These calculated values have been blurred a little, so none is exact

| Crystal | Space group | Case | Theory | Remark | Result |
|---|---|---|---|---|---|
| monoclinic HfO2 | - | (Y_{Hf} + Sr_{Hf}) complex | approximate HSE06 | the host may rearrange around Sr_Hf–Y_Hf(0); the host may rearrange around Sr_Hf(+1) | binding energy ((Sr_{Hf}-Y_{Hf})^0 from Sr_{Hf}^+ + Y_{Hf}^-, positive means attraction) 0.28 eV |
| 4H-SiC | P63mc | B on Si's site next to B on Si's site | approximate HSE06 | - | binding energy (neutral pair from neutral constituents, positive means attraction) 0.47 eV |
| alpha-quartz GeO2 | - | (Si_{Ge} + Al_{Ge}) complex | approximate HSE06 | - | binding energy (neutral pair from neutral constituents, positive means attraction) 0.64 eV |
| cubic Y2O3 | Ia-3 | Ge on Y's site next to interstitial H | approximate HSE06 | - | binding energy (Fermi level in the middle of the gap, positive means attraction) -0.34 eV |
| wurtzite GaN | - | (Vac_{Ga} + Mg_{Ga}) complex | approximate HSE06 | Mg_Ga–v_Ga(-4) may not be converged; Mg_Ga–v_Ga can rearrange into a lower defect | binding energy ((Mg_{Ga}-Vac_{Ga})^4- from Mg_{Ga}^- + Vac_{Ga}^3-, positive means attraction) -1.97 eV |
| 2H-MoS2 | P63/mmc | vacancy of Mo next to a vacancy of S | approximate HSE06 | - | binding energy ((Vac_{Mo}-Vac_{S})^2- from Vac_{Mo}^- + Vac_{S}^-, positive means attraction) 1.87 eV |
| tetragonal TiSrO3 | I4/mcm | (Vac_{O} + F_{O}) complex | approximate HSE06 | sensitive to the host's soft mode; the perfect host can distort, which the reference lacks | binding energy (neutral pair from neutral constituents, positive means attraction) -0.85 eV |
| bixbyite In2O3 | - | (F_{i} + Ga_{In}) complex | approximate HSE06 | Ga_In–F_i can rearrange into a lower defect; F_i can rearrange into a lower defect | binding energy ((Ga_{In}-F_{i})^0 from Ga_{In}^0 + F_{i}^0, positive means attraction) 0.48 eV |
| ZnGaInO4 | P2/m | (Vac_{Ga} + N_{O}) complex, ordered alloy structure | approximate HSE06 | v_Ga can rearrange into a lower defect | binding energy ((N_{O}-Vac_{Ga})^3- from N_{O}^0 + Vac_{Ga}^3-, positive means attraction) -0.11 eV |
| cubic Sc2O3 | Ia-3 | Mg on Sc's site next to Zr on Sc's site | approximate HSE06 | - | binding energy ((Mg_{Sc}-Zr_{Sc})^+ from Mg_{Sc}^0 + Zr_{Sc}^+, positive means attraction) 0.17 eV |
| B1 MgO | - | (H_{i} + Ga_{Mg}) complex | approximate HSE06 | - | binding energy (Fermi level in the middle of the gap, positive means attraction) -0.29 eV |
| alpha-Al2O3 | - | (Hf_{Al} + Ge_{Al}) complex | approximate HSE06 | - | binding energy (Fermi level in the middle of the gap, positive means attraction) -0.31 eV |